Surrogate-model predictions

## SiC (F-43m), Hf(i) [+2], 3C
ML-predicted r2SCAN results
diffusion barrier: 2.05 eV

## zinc-blende GaAs, interstitial W atoms [+2]
surrogate r2SCAN results
diffusion barrier: 1.3 eV

## NiSi, W_Si bound to a nearest-neighbour Si vacancy, orthorhombic
ML-estimated r2SCAN results
migration barrier: 1.78 eV

## La2O3 (P-3m1), Ag in interstitial configuration with charge +2, hexagonal
ML-estimated r2SCAN results
migration barrier: 1.11 eV

## HfO2 (Pca21), N atom at an interstitial site [+3], polar orthorhombic
surrogate r2SCAN results
migration enthalpy: 0.9 eV

## TiC (Fm-3m), vacancy-mediated In_Ti (V_Ti partner), rock-salt
surrogate r2SCAN results
migration enthalpy: 5.34 eV

## GeO2 (P42/mnm), migration of interstitial Mn, rutile, charge +2
surrogate r2SCAN results
activation energy for migration: 0.44 eV

## ZrO2 (P21/c), B hopping via vacancies, monoclinic, on Zr's site, paired with a vacancy of Zr, charge -5
ML-estimated r2SCAN results
migration enthalpy: 2.23 eV

## zinc-blende InP, Cl_P + V_P complex in charge state +3
estimated r2SCAN results
migration enthalpy: 2.22 eV

## BeO, interstitial Cr atom with charge +1, wurtzite
ML-predicted r2SCAN results
hopping barrier for long-range diffusion: 1.47 eV

## Si2N2O (Cmc21), diffusing P interstitials [+5], orthorhombic
ML-estimated r2SCAN results
migration barrier: 2.18 eV

## bixbyite Sc2O3, interstitial Be atoms in charge state +2
ML-predicted r2SCAN results
migration energy: 1.87 eV

## CdTe, Ru_int carrying total charge +1, zinc-blende
ML-predicted HSE06 results
migration barrier: 0.79 eV

## HfZrO4 (Pc), migration of interstitial arsenic, ordered ferroelectric, charge +3
ML-predicted HSE06 results
energy barrier for diffusion (excluding formation): 2.1 eV

## wurtzite AlN, Cr_int with charge +2
ML-estimated r2SCAN results
long-range migration barrier: 2.4 eV

## ZnS (F-43m), interstitial Al atoms, q = +3, zinc-blende
surrogate HSE06 results
diffusion barrier: 1.59 eV

## TiO2, mobile interstitial F in charge state +1, anatase
ML-predicted r2SCAN results
hopping barrier for long-range diffusion: 1.55 eV

## Al2O3 (C2/m), Cu migration by the interstitial mechanism, θ-phase, charge +2
estimated r2SCAN results
migration enthalpy: 0.32 eV

## ZnO (P63mc), 0 state of Cr interstitial, wurtzite
ML-estimated r2SCAN results
migration barrier: 1.02 eV

## MgO (Fm-3m), interstitial cobalt diffusion, rock-salt, charge +2
ML-predicted r2SCAN results
migration barrier: 0.6 eV

## bulk 2H-WSe2, H interstitial [-1]
ML-estimated HSE06 results
migration energy: 1.04 eV

## TaC (Fm-3m), Ni_Ta with a neighbouring V_Ta, rock-salt
ML-estimated r2SCAN results
migration energy: 4.08 eV

## Rh, F on the Rh site paired with a Rh vacancy, fcc
ML-predicted r2SCAN results
energy barrier for diffusion (excluding formation): 1.14 eV

## bixbyite In2O3, Ni in interstitial configuration carrying total charge 0
ML-predicted r2SCAN results
migration barrier: 1 eV